Surrogate-model predictions

ZnO in P63mc, C(Zn) diffusing via V(Zn) [0], wurtzite by estimated r2SCAN -> rate-limiting migration barrier 2.71 eV
3C-SiC, O_Si–V_Si pair carrying total charge +2 by surrogate HSE06 -> migration barrier 7.86 eV
MgO in Fm-3m, Co migration by the interstitial mechanism, rock-salt, charge +3 by ML-r2SCAN -> migration barrier 1.01 eV
polar orthorhombic HfO2, interstitially diffusing Cu carrying total charge -1 by surrogate r2SCAN -> migration barrier 1.19 eV
CaF2 in Fm-3m, migration of interstitial Pd, fluorite-type, charge +2 by ML-estimated r2SCAN -> migration barrier 2.08 eV
ZrO2 in P42/nmc, migration of interstitial As, tetragonal, charge +3 by ML-predicted r2SCAN -> long-range migration barrier 2.02 eV
ZnTe in F-43m, interstitial Ge diffusion, zinc-blende, charge 0 by ML-predicted r2SCAN -> long-range migration barrier 0.56 eV
Pt in Fm-3m, He migration by the interstitial mechanism, fcc by estimated r2SCAN -> activation energy for migration 0.66 eV
YF3 in Pnma, substitutional S on the F sublattice diffusing with a F vacancy [+2], orthorhombic by ML-r2SCAN -> migration barrier 1.18 eV
Sc2O3, interstitial I atom [+3], bixbyite by ML-estimated r2SCAN -> activation energy for migration 2.04 eV
CdTe in F-43m, mobile interstitial Co [+1], zinc-blende by ML-estimated r2SCAN -> diffusion barrier 0.42 eV
bixbyite In2O3, mobile interstitial Mn, q = +4 by ML-predicted r2SCAN -> energy barrier for diffusion (excluding formation) 1.37 eV
BeO in P63mc, Ru_i, q = +2, wurtzite by surrogate HSE06 -> migration energy 2.53 eV
SrTiO3 in I4/mcm, H migration by the interstitial mechanism, tetragonal, charge -1 by ML-estimated r2SCAN -> activation energy for migration 1.08 eV
zinc-blende GaAs, substitutional P on the As sublattice diffusing with a As vacancy carrying total charge -3 by surrogate r2SCAN -> diffusion barrier 2.59 eV
AlN in P63mc, Be_int [0], wurtzite by estimated HSE06 -> energy barrier for diffusion (excluding formation) 1.46 eV
TiO2 in P42/mnm, Mo migration by the interstitial mechanism, rutile, charge +2 by ML-estimated r2SCAN -> kinetic barrier to long-range diffusion 1.62 eV
Y3Al5O12 in Ia-3d, Te migration by the interstitial mechanism, garnet, charge 0 by ML-predicted r2SCAN -> migration barrier 0.76 eV
rutile GeO2, Cu on Ge moving with a neighbouring V_Ge with charge -6 by ML-r2SCAN -> activation energy for migration 2.36 eV
zinc-blende InP, vacancy-assisted Re on In sites (with V_In) [+1] by ML-estimated r2SCAN -> migration energy 2.37 eV
rutile SnO2, interstitial C atom, q = 0 by ML-estimated HSE06 -> kinetic barrier to long-range diffusion 1.57 eV
zinc-blende ZnSe, interstitial C, q = 0 by surrogate r2SCAN -> diffusion barrier 1.06 eV
MoS2 in P63/mmc, Bi migration by the interstitial mechanism, bulk 2H, charge +3 by estimated HSE06 -> migration barrier 1.51 eV
Y2O3, W(Y) diffusing via V(Y) in the 0 charge state, bixbyite by estimated r2SCAN -> kinetic barrier to long-range diffusion 3.41 eV
hcp Ti, Mn_Ti + V_Ti complex by ML-r2SCAN -> energy barrier for diffusion (excluding formation) 0.71 eV
GaSb in F-43m, O migration by the interstitial mechanism, zinc-blende, charge -2 by ML-estimated r2SCAN -> hopping barrier for long-range diffusion 1.62 eV
TaN, vacancy-assisted Br on Ta sites (with V_Ta), WC-type by estimated r2SCAN -> migration barrier 3.32 eV
HfZrO4 in Pc, Ar in interstitial configuration in charge state 0, ordered ferroelectric by ML-estimated r2SCAN -> diffusion barrier 1.48 eV
Au, In_Au–V_Au complex, fcc by surrogate r2SCAN -> rate-limiting migration barrier 0.89 eV
AlAs in F-43m, diffusing W interstitials with charge +1, zinc-blende by ML-estimated r2SCAN -> migration barrier 1.36 eV
θ-Al2O3, As in interstitial configuration in the +3 charge state by surrogate HSE06 -> migration barrier 1.11 eV
GaP in F-43m, Si_i^+2, zinc-blende by ML-r2SCAN -> migration barrier 1.2 eV